A fitted model's guesses for possibly hypothetical materials:

[ML-r2SCAN+U] As₂MgO₄ (P4₂/mbc, #135), (1 1 0) surface plane: ionization energy = 6.4 eV
[ML-r2SCAN] NaMgSnBi (P212121), (110) surface: ionization energy = 3.7 eV
[ML-r2SCAN] Sr2PtZrO6 (C2/m), (20-1) surface: ionization energy = 3.9 eV
[ML-r2SCAN+rVV10] As₃Li₈PSr₂ (P6₃mc, #186), (112̄0) surface plane: ionization energy = 3.2 eV
[ML-r2SCAN] Al₁₄P₈Se₉ (P2₁, #4), (1 0 1) surface plane: ionization energy = 5.8 eV
[ML-r2SCAN+rVV10] BaClO₂Sb (P2₁/m, #11), (1 0 0) surface plane: ionization energy = 6.1 eV
[ML-r2SCAN+U] nickel ferrite (Imma, #74), (1 2 0) surface plane: ionization energy = 5.6 eV
[ML-r2SCAN+rVV10] Bi₂Pb₂S₅ (Pnma, #62), (0 1 0) surface plane: ionization energy = 5.3 eV
[ML-r2SCAN] Mg3Cd2Te5 (C2), (30-1) surface: ionization energy = 5.9 eV
[ML-r2SCAN+rVV10] C₁₁H₁₉NO₈ (P2₁, #4), (0 0 1) surface plane: ionization energy = 5.8 eV
[ML-PBEsol] InO₆TeY (P312, #149), (112̄0) surface plane: ionization energy = 6.8 eV
[ML-r2SCAN+rVV10] KNaSb (R3̄m, #166), (0001) surface plane: ionization energy = 2.3 eV
[ML-r2SCAN] CaTaO2N (Pnma), (010) surface: ionization energy = 4.5 eV
[ML-r2SCAN+rVV10] HgLu₂S₄ (I4̄, #82), (1 3 0) surface plane: ionization energy = 5.8 eV
[ML-r2SCAN] Sr3MgSiN4 (Pnna), (001) surface: ionization energy = 2.1 eV
[ML-r2SCAN] In₂N₄SiZn (I4̄2m, #121), (1 0 2) surface plane: ionization energy = 5.2 eV
[ML-r2SCAN] AlCsO₄Si (Pna2₁, #33), (1 0 0) surface plane: ionization energy = 5.3 eV
[ML-r2SCAN+rVV10] BaCs₂Pb₂Se₄ (C2/m, #12), (1 1̄ 2) surface plane: ionization energy = 3.9 eV
[ML-r2SCAN+rVV10] Br₅Nd₃Se₂ (Cmmm, #65), (1 0 0) surface plane (remark: 4f levels left out): ionization energy = 6.5 eV
[ML-r2SCAN] lithium orthovanadate (I4̄2m, #121), (1 1 0) surface plane: ionization energy = 6.6 eV
[ML-r2SCAN] F₂HTl (Pa3̄, #205), (1 0 0) surface plane: ionization energy = 6.6 eV
[ML-r2SCAN] CsGe₄O₉Rb (P6₃, #173), (112̄0) surface plane: ionization energy = 6.0 eV
[ML-r2SCAN] GaMnO₅Y (Pbam, #55), (2 0 1) surface plane: ionization energy = 5.8 eV
[ML-r2SCAN+U] Cu₂O₄Ti (I4₁/a, #88), (2 1 1) surface plane: ionization energy = 6.1 eV